formula & functional & remark & result \\
\hline
Sr$_{3}$Al/a-ZrO$_{2}$ & ML-r2SCAN meta-GGA & a learned potential made the glass; this method failed a lab check & Φ$_{m}$,eff 3.53 eV \\
monolayer BiOI on TaC(100) & ML-r2SCAN+rVV10 with HSE06 band edges & this method failed a lab check & Schottky barrier to the conduction band -0.61 eV \\